Within ML-r2SCAN+rVV10, the (100) surface of Li5Hf4Ti6N15 [P21/m] is found to have an ionization energy of 4.22 eV.